Q: What does ML-r²SCAN give for amorphous (ZrO$_{2}$)$_{0.54}$(HfO$_{2}$)$_{0.222}$(TiO$_{2}$)$_{0.18}$(P$_{2}$O$_{5}$)$_{0.058}$ (remark: a learned potential made the glass)?
A: The static dielectric constant is 19.7.

Task: estimate the ML-r²SCAN result for amorphous (In$_{2}$O$_{3}$)$_{0.439}$(ZnO)$_{0.432}$(TiO$_{2}$)$_{0.129}$ (remark: a learned potential made the glass).
Answer: static dielectric constant 16.6

Task: estimate the ML-r²SCAN result for amorphous Nb$_{0.58}$Bi$_{0.29}$Sc$_{0.13}$O$_{0.832}$N$_{0.832}$ (remark: a learned potential made the glass).
Answer: static dielectric constant 31.7

Task: estimate the ML-r²SCAN result for amorphous 83.7SiO₂–9.3Al₂O₃–7B₂O₃ (mol%) (remark: a learned potential made the glass).
Answer: static dielectric constant 4.09

Task: estimate the ML-r²SCAN result for amorphous Si59B23Zr18 oxide (remark: a learned potential made the glass).
Answer: static dielectric constant 5.42

Q: What does ML-r²SCAN give for amorphous (MgO)$_{0.82}$(SiO$_{2}$)$_{0.18}$ (remark: a learned potential made the glass)?
A: The static dielectric constant is 9.1.

Q: What does ML-r²SCAN give for amorphous Si45C29B21O5 at 2.116 g/cm³ (remark: a learned potential made the glass)?
A: The static dielectric constant is 13.3.

Task: estimate the ML-r²SCAN result for amorphous (Ta$_{2}$O$_{5}$)$_{0.681}$(SiO$_{2}$)$_{0.168}$(ZnO)$_{0.151}$ (remark: a learned potential made the glass).
Answer: static dielectric constant 16.5

Q: What does ML-r²SCAN give for amorphous (ZrO$_{2}$)$_{0.788}$(Sc$_{2}$O$_{3}$)$_{0.121}$(Al$_{2}$O$_{3}$)$_{0.091}$ (remark: a learned potential made the glass)?
A: The static dielectric constant is 21.1.

Task: estimate the ML-r²SCAN result for amorphous (Nb$_{2}$O$_{5}$)$_{0.87}$(Al$_{2}$O$_{3}$)$_{0.13}$ (remark: a learned potential made the glass).
Answer: static dielectric constant 20.3

Q: What does ML-r²SCAN give for amorphous Al39Ti37Si15La9 oxide (remark: a learned potential made the glass)?
A: The static dielectric constant is 14.3.

Q: What does ML-r²SCAN give for amorphous (HfO$_{2}$)$_{0.431}$(Ta$_{2}$O$_{5}$)$_{0.198}$(MgO)$_{0.371}$ (remark: a learned potential made the glass)?
A: The static dielectric constant is 17.1.

Q: What does ML-r²SCAN give for amorphous (SiO$_{2}$)$_{0.907}$(B$_{2}$O$_{3}$)$_{0.049}$(Al$_{2}$O$_{3}$)$_{0.044}$ (remark: a learned potential made the glass)?
A: The static dielectric constant is 3.88.

Q: What does ML-r²SCAN give for amorphous (K$_{2}$O)$_{0.306}$(SiO$_{2}$)$_{0.507}$(Na$_{2}$O)$_{0.187}$ (remark: a learned potential made the glass)?
A: The static dielectric constant is 6.99.

Q: What does ML-r²SCAN give for amorphous (Y$_{2}$O$_{3}$)$_{0.65}$(La$_{2}$O$_{3}$)$_{0.35}$ (remark: a learned potential made the glass)?
A: The static dielectric constant is 20.9.

Task: estimate the ML-r²SCAN result for amorphous (HfO$_{2}$)$_{0.86}$(CaO)$_{0.14}$ (remark: a learned potential made the glass).
Answer: static dielectric constant 18.2

Q: What does ML-r²SCAN give for amorphous Ge$_{18}$P$_{11}$Te$_{28}$Se$_{43}$ (remark: a learned potential made the glass)?
A: The static dielectric constant is 13.2.

Task: estimate the ML-r²SCAN result for amorphous Si$_{69}$C$_{31}$ (at.%, 2.199 g/cc) (remark: a learned potential made the glass).
Answer: static dielectric constant 15.6

Task: estimate the ML-r²SCAN result for amorphous (Ta$_{2}$O$_{5}$)$_{0.538}$(WO$_{3}$)$_{0.462}$ (remark: a learned potential made the glass).
Answer: static dielectric constant 16.7

Q: What does ML-r²SCAN give for amorphous (ZnO)$_{0.51}$(ZrO$_{2}$)$_{0.235}$(SnO$_{2}$)$_{0.235}$(In$_{2}$O$_{3}$)$_{0.02}$ (remark: a learned potential made the glass)?
A: The static dielectric constant is 16.6.

Q: What does ML-r²SCAN give for amorphous (HfO$_{2}$)$_{0.58}$(ZrO$_{2}$)$_{0.23}$(SrO)$_{0.19}$ (remark: a learned potential made the glass)?
A: The static dielectric constant is 18.3.

Q: What does ML-r²SCAN give for amorphous Al$_{0.62}$Si$_{0.3}$Ba$_{0.08}$O$_{0.66}$N$_{0.634}$ (remark: a learned potential made the glass)?
A: The static dielectric constant is 9.5.

Q: What does ML-r²SCAN give for amorphous Zr79Ti12B9 oxynitride with 49% N (remark: a learned potential made the glass)?
A: The static dielectric constant is 28.4.

Q: What does ML-r²SCAN give for amorphous Ti67Bi27Zr6 oxide (remark: a learned potential made the glass)?
A: The static dielectric constant is 31.6.

Task: estimate the ML-r²SCAN result for amorphous (ZnO)$_{0.82}$(SnO$_{2}$)$_{0.18}$ (remark: a learned potential made the glass).
Answer: static dielectric constant 13.5

Task: estimate the ML-r²SCAN result for amorphous Al55N45 oxide (remark: a learned potential made the glass).
Answer: static dielectric constant 7.19

Task: estimate the ML-r²SCAN result for amorphous Ga$_{29}$Se$_{32}$S$_{39}$ (remark: a learned potential made the glass).
Answer: static dielectric constant 10.0

Q: What does ML-r²SCAN give for amorphous (HfO$_{2}$)$_{0.742}$(BaO)$_{0.183}$(Al$_{2}$O$_{3}$)$_{0.075}$ (remark: a learned potential made the glass)?
A: The static dielectric constant is 16.0.

Q: What does ML-r²SCAN give for amorphous (ZnO)$_{0.85}$(GeO$_{2}$)$_{0.1}$(SiO$_{2}$)$_{0.05}$ (remark: a learned potential made the glass)?
A: The static dielectric constant is 11.5.

Q: What does ML-r²SCAN give for amorphous Si$_{47}$H$_{53}$ (at.%, 2.102 g/cc) (remark: a learned potential made the glass)?
A: The static dielectric constant is 10.6.

Task: estimate the ML-r²SCAN result for amorphous (In$_{2}$O$_{3}$)$_{0.317}$(Ga$_{2}$O$_{3}$)$_{0.27}$(ZnO)$_{0.413}$ (remark: a learned potential made the glass).
Answer: static dielectric constant 13.9

Q: What does ML-r²SCAN give for amorphous O60Ti40 oxide (remark: a learned potential made the glass)?
A: The static dielectric constant is 21.5.